Neither calculated nor measured, every value below is a machine-learned model's estimate of what the named method would find. Some random noise has been added.

Q: What is the surrogate r2SCAN meta-GGA segregation energy (best interface site versus semiconductor bulk, negative values favour pile-up) for C at an interstitial site placed at the HfMo₂-on-silicon(110) interface (remark: an idealized interface)? A: about -2.7 eV.
Note that the surrogate r2SCAN meta-GGA segregation energy (negative when the best interface site is more stable than a site inside the semiconductor) for the O interstitial at the junction of Nb₃Pt and silicon(110) (remark: an idealized interface) is -0.6 eV.
Result for the In_Si substitutional defect located at the SiGe(001)/ruthenium boundary (remark: an idealized interface), surrogate r2SCAN meta-GGA level, segregation energy (final minus initial energy as the dopant leaves the semiconductor interior for the best interface site): -1.01 eV.
In this work, the binding energy Eb (neutral pair from neutral constituents, isolated defects minus complex) for Br on O's site next to P on Hf's site in HfO2 (Pca21) at the surrogate HSE06 hybrid DFT level is 1.8 eV.
The table lists the surrogate HSE06 hybrid DFT binding energy (positive if they attract) (between neutral defects) for lithium replacing silicon complexed with chlorine in an interstitial position in zircon-type ZrSiO4 as 5.6 eV.
With the surrogate r2SCAN meta-GGA functional, the interface segregation energy (referenced to the dopant inside the semiconductor, negative if the best interface site attracts it) for the Mo interstitial at the interface of germanium(111) with an overlayer of lithium (bcc) (remark: an idealized interface) works out to about -1.9 eV.
Here the impurity-modified work of separation for Al₃Sc(111) on WSi-terminated pentatungsten trisilicide (110) with N at an areal density of 6.7 nm^-2 between them (remark: not checked against measurements) is given by surrogate r2SCAN meta-GGA as 1.7 J/m2.
In surrogate r2SCAN meta-GGA, the interface segregation energy (lowest-energy interface site minus semiconductor bulk site) associated with an extra Ni atom between lattice sites in the interfacial region of copper diselenide (relaxed from COD 4105298)/silicon(001) (remark: an idealized interface) is -1.0 eV.
Here the interstitial detachment energy (cost of moving the added interstitial far from the cluster, all species neutral) for the complex formed when one Co atom in an interstitial position joins a vacancy with four B on neighbouring lattice sites in diamond-cubic Ge (Fd-3m) is given by surrogate HSE06 hybrid DFT as 2.7 eV.
Going by surrogate r2SCAN+rVV10, the relaxed interfacial work of separation for silver(111) bonded to C-terminated tungsten carbide (0001) with 5.9e14 N atoms per square centimetre in between (remark: this method has passed no lab check, and failed one on pairs that react) should be about 1.3 J/m2.
The table lists the surrogate HSE06 hybrid DFT binding energy (energy released on pairing) for neutral pair from neutral constituents for a Ta substitutional adjacent to an In substitutional in Si as about 1.92 eV.
Q: What is the surrogate HSE06 hybrid DFT total vacancy-dopant binding energy for a dopant-vacancy complex of composition C3GaV in elemental silicon (remark: all defects neutral)? A: 3.0 eV.
For the Mn interstitial complexed with Ga replacing Ge in zincblende Si₀.₅Ge₀.₅ (alloy with ordered site occupancy), we find the surrogate HSE06 hybrid DFT binding energy of the complex (positive = bound) for neutral pair from neutral constituents to be 1.5 eV.
For interstitial Na added to a monovacancy with three Al substituted in its first shell in silicon (Si), the surrogate HSE06 hybrid DFT trapping energy (energy released when the neutral cluster binds one more neutral interstitial) is about 1.7 eV.
In surrogate HSE06 hybrid DFT, the binding energy (positive if they attract) (between neutral defects) associated with Pd on Mo's site next to interstitial Cl in 2H-MoS2 (P63/mmc) is 1.02 eV.
